A fitted model's guesses for real and hypothetical materials.

According to ML-r2SCAN with HSE06's shift, amorphous La52Zr41Ba7 oxide (remark: a learned potential made the glass; this method failed a lab check) has a predicted optical band gap Eg from the Tauc plot of 5.18 eV.